Machine-learning estimates, not calculations

Calculations on a complex of a vacant N site and a single Cr interstitial at nearest-neighbour separation in wurtzite GaN with ML-predicted HSE06 yield a binding energy (Fermi level at the conduction band's bottom) of 2.49 eV.